Machine-learning estimates, not calculations

Within estimated r2SCAN+rVV10, the V3Si(111)/InGaO3(0001) interface (remark: this method failed a lab check: work of separation) is found to have a work of separation of 2.81 J/m2. Within estimated r2SCAN+rVV10, the Y2C(0001)/Ti3Al(10-10) interface is found to have a work of separation of 2.59 J/m2.